## BeEr$_2$Pd$_6$ [No. 225], neutral Vac$_{\mathrm{Er}}$ defect, erbium chemical potential at its upper limit
ML-r2SCAN results
defect formation energy: 4.23 eV

## Li$_8$N$_2$Se [No. 109], N$_{\mathrm{Se}}$ defect, in the growth environment that most promotes this defect
ML-r2SCAN with HSE06 band edges results
remark: further charges may be stable
defect formation energy at mid-gap: 1.35 eV

## InSnTa [No. 43]
ML-r2SCAN results
heat of formation: 0.05 eV/atom

## Ba9CePb2Se5S10 [Pnma], 300 K
ML-r2SCAN+rVV10 results
isotopically pure κ$_{ph}$: 1.02 W/(m·K)

## interface of InGaSb (In fraction 0.125) with GaAsSb (Sb fraction 0.9375) grown on GaSb(001)
ML-HSE06 with spin–orbit coupling results
remark: this method failed a lab check
valence band offset ΔE$_v$ (positive if lower in the second layer): 0.06 eV

## As [No. 194], dilute N$_{\mathrm{As}}$ defect
ML-r2SCAN+rVV10 results
enthalpy of dissolution of the solute from its elemental form: 2.06 eV

## cubic ZnS (110) covered by tetragonal Cr$_5$B$_3$ (001)
ML-r2SCAN+rVV10 results
remark: this method failed a lab check
ideal work of separation (W$_{sep}$): 2.65 J m⁻²

## C12H11FO4Se [P-1]
ML-r2SCAN+rVV10 results
electron band mass: 5.4 m0